Approximate values from a learned model for real and hypothetical materials:

With ML-r2SCAN, we obtain for Na7O2At3 (I4/mmm) a hole effective mass mh* of 5.4 m0.

Calculations on thallium(III) chloride (TlCl3) (Pnnm) with ML-r2SCAN+rVV10 yield a hole effective mass mh* of 2.88 m0.

Calculations on YAgKCl5 (P-4) with ML-r2SCAN+rVV10 yield a hole effective mass mh* of 4.1 m0.

With ML-r2SCAN, we obtain for BiIrS (Pm) a hole effective mass mh* of 0.41 m0.

Calculations on BiCaO2F (P21/m) with ML-r2SCAN yield a hole effective mass mh* of 1.59 m0.

With ML-r2SCAN+U, we obtain for V2Lu2O7 (Fd-3m) a hole effective mass mh* of 5.6 m0.

With ML-r2SCAN, we obtain for Sr3Al2O6 (C2/m) a hole effective mass mh* of 1.93 m0.

With ML-r2SCAN, we obtain for Mg2GeRuF12 (R3) a hole effective mass mh* of 33 m0.

Calculations on Ba5P3H (P63/mcm) with ML-r2SCAN+rVV10 yield a hole effective mass mh* of 0.34 m0.

Calculations on Cs2K3GePtF11 (P21/m) with ML-r2SCAN yield a hole effective mass mh* of 30.8 m0.

Calculations on C13H13GeO2 (P21) with ML-r2SCAN+rVV10 yield a hole effective mass mh* of 7.9 m0.

With ML-r2SCAN+U+rVV10, we obtain for MoOsCl8 (I4mm) a hole effective mass mh* of 5.3 m0.

Calculations on Ba2PdAs2O8 (C2/m) with ML-r2SCAN yield a hole effective mass mh* of 7.4 m0.

Calculations on UBa2Cs2Se6 (C2/m) with ML-r2SCAN+rVV10 yield a hole effective mass mh* of 2.30 m0.

With ML-r2SCAN, we obtain for PdLaSbO6 (P312) a hole effective mass mh* of 3.9 m0.

Calculations on BiK2Cs4As (P-6m2) with ML-r2SCAN+rVV10 yield a hole effective mass mh* of 2.35 m0.